## Sc5NiIn4 (space group P4/mmm)
ML-r²SCAN results
reflectance at the dip: 44.3 %

## La₆Lu₄Mn₅Sb₂₀ (space group P3m1)
ML-r2SCAN+rVV10 results
reflectance at the dip: 44.2 %

## LaMgPdCu (space group R3m)
ML-r²SCAN results
reflectance at the dip: 41.4 %

## Ca₈Rh₃Pd₂ (space group Cmmm)
ML-r²SCAN results
reflectance at the dip: 41.0 %